Q: What does ML-r²SCAN+rVV10 give for amorphous Al-Ta-La-O (cation ratio Al:Ta:La = 69:23:8) (remark: a learned potential made the glass)?
A: The mass per unit volume is 5.04 g/cm3.

Task: estimate the ML-r²SCAN+rVV10 result for amorphous Si-Ti-La-O (cation ratio Si:Ti:La = 66:20:14) (remark: a learned potential made the glass).
Answer: mass per unit volume 3.15 g/cm3

Q: What does ML-r²SCAN+rVV10 give for amorphous In/Ga/Sn-doped ZnO (13 cation % In, 5 cation % Ga and 5 cation % Sn) (remark: a learned potential made the glass)?
A: The mass per unit volume is 5.85 g/cm3.

Q: What does ML-r²SCAN+rVV10 give for amorphous Sn-In-Lu-Ga-O (cation ratio Sn:In:Lu:Ga = 43:35:17:5) (remark: a learned potential made the glass)?
A: The mass per unit volume is 7.13 g/cm3.

Q: What does ML-r²SCAN+rVV10 give for amorphous P-Zn-O (cation ratio P:Zn = 67:33) (remark: a learned potential made the glass)?
A: The mass per unit volume is 3.08 g/cm3.

Task: estimate the ML-r²SCAN+rVV10 result for amorphous Si-Pb-O (cation ratio Si:Pb = 67:33) (remark: a learned potential made the glass).
Answer: mass per unit volume 4.48 g/cm3

Q: What does ML-r²SCAN give for amorphous molybdenum-silicon-phosphorus-nitrogen (64 at.% Mo, 5 at.% Si, 3 at.% P and 28 at.% N) (remark: a learned potential made the glass)?
A: The mass per unit volume is 8.66 g/cm3.

Task: estimate the ML-r²SCAN+rVV10 result for amorphous Pb-Hf-Nb-O (cation ratio Pb:Hf:Nb = 48:32:20) (remark: a learned potential made the glass).
Answer: mass per unit volume 7.85 g/cm3

Q: What does ML-r²SCAN+rVV10 give for amorphous Zn-Ge-Sn-O (cation ratio Zn:Ge:Sn = 72:23:5) (remark: a learned potential made the glass)?
A: The mass per unit volume is 5.32 g/cm3.

Task: estimate the ML-r²SCAN+rVV10 result for amorphous Al-K-Si-Y-O (cation ratio Al:K:Si:Y = 47:24:20:9) (remark: a learned potential made the glass).
Answer: mass per unit volume 2.77 g/cm3

Task: estimate the ML-r²SCAN+rVV10 result for amorphous La-Y-Sr-O (cation ratio La:Y:Sr = 57:34:9) (remark: a learned potential made the glass).
Answer: mass per unit volume 5.67 g/cm3

Task: estimate the ML-r²SCAN+rVV10 result for amorphous Al66B19Si10Ti5 oxide (remark: a learned potential made the glass).
Answer: mass per unit volume 2.91 g/cm3

Task: estimate the ML-r²SCAN+rVV10 result for amorphous La-Hf-Al-O (cation ratio La:Hf:Al = 40:39:21) (remark: a learned potential made the glass).
Answer: mass per unit volume 6.95 g/cm3

Q: What does ML-r²SCAN+rVV10 give for amorphous Si65Mg29Y6 oxynitride with 53% N (remark: a learned potential made the glass)?
A: The mass per unit volume is 3.06 g/cm3.

Q: What does ML-r²SCAN+rVV10 give for amorphous Ge55In24Hf11Al10 oxide (remark: a learned potential made the glass)?
A: The mass per unit volume is 5.41 g/cm3.

Q: What does ML-r²SCAN+rVV10 give for amorphous (La₀.₅₉Bi₀.₄₁)₂O₃ (remark: a learned potential made the glass)?
A: The mass per unit volume is 7.01 g/cm3.

Task: estimate the ML-r²SCAN+rVV10 result for amorphous Hf-Si-Al-O (cation ratio Hf:Si:Al = 62:30:8) (remark: a learned potential made the glass).
Answer: mass per unit volume 6.77 g/cm3

Q: What does ML-r²SCAN+rVV10 give for amorphous Ba-Hf-Ta-O (cation ratio Ba:Hf:Ta = 48:31:21) (remark: a learned potential made the glass)?
A: The mass per unit volume is 6.86 g/cm3.

Q: What does ML-r²SCAN+rVV10 give for amorphous B58Si28Al14 oxide (remark: a learned potential made the glass)?
A: The mass per unit volume is 2.05 g/cm3.

Task: estimate the ML-r²SCAN+rVV10 result for amorphous Ge-W-Ti-Bi-O (cation ratio Ge:W:Ti:Bi = 67:21:8:4) (remark: a learned potential made the glass).
Answer: mass per unit volume 4.29 g/cm3

Q: What does ML-r²SCAN give for amorphous Hf49Nb23Si16Ti12 (remark: a learned potential made the glass)?
A: The mass per unit volume is 10.55 g/cm3.

Task: estimate the ML-r²SCAN+rVV10 result for amorphous germanium-arsenic-antimony-selenium (5 at.% Ge, 7 at.% As, 14 at.% Sb and 74 at.% Se) (remark: a learned potential made the glass).
Answer: mass per unit volume 4.63 g/cm3

Q: What does ML-r²SCAN+rVV10 give for amorphous Ba61Sr39 oxide (remark: a learned potential made the glass)?
A: The mass per unit volume is 5.12 g/cm3.

Q: What does ML-r²SCAN+rVV10 give for amorphous In69Ge16As15 oxide (remark: a learned potential made the glass)?
A: The mass per unit volume is 6.14 g/cm3.